Predictions of a model fitted to DFT for real and hypothetical materials (not simulated directly):

When Pt2Te3 on O-terminated diamond(001) is calculated with ML-r²SCAN, the specific interfacial energy is -0.80 J m⁻².
When BaRe$_{2}$O$_{8}$·H$_{2}$O (P-1, #2) is calculated with ML-HSE06, on the structure from r2SCAN+U, the high-frequency dielectric constant is 2.81.
When β-AlGaO3/β-Al0.75Ga1.25O3 on β-Al0.25Ga1.75O3(010) is calculated with an ML model of a dielectric-dependent hybrid+SOC (remark: this method failed a lab check), the conduction band offset of β-Al$_{0.75}$Ga$_{1.25}$O$_{3}$ with respect to β-AlGaO$_{3}$ is -0.32 eV.
When a-As-Ba-Si-S (26 at.% Ba, 14 at.% Si and 8 at.% S, balance As) is calculated with ML-r²SCAN (remark: a learned potential made the glass), the dielectric constant κ (static) is 15.4.
We ran ML-r2SCAN+rVV10 on amorphous Si79Ti12Bi9 oxynitride with 59% N (remark: a learned potential made the glass) and found that its per-atom formation energy is -1.74 eV per atom.
We ran ML-r2SCAN+rVV10 on Ag$_{2}$YCl$_{5}$ (C2/c, #15) and found that its electron effective mass is 0.53 mₑ.
When RuO$_{2}$(100) (P4$_{2}$/mnm) on MgO(100) (Fm-3m) is calculated with ML-r2SCAN+rVV10 with HSE06 band edges (remark: this method failed a lab check), the electron Schottky barrier is 4.58 eV.
We ran ML-r2SCAN+rVV10 on amorphous Te37Nb31Ta18Mg14 oxide (remark: a learned potential made the glass) and found that its mass density is 5.41 g cm⁻³.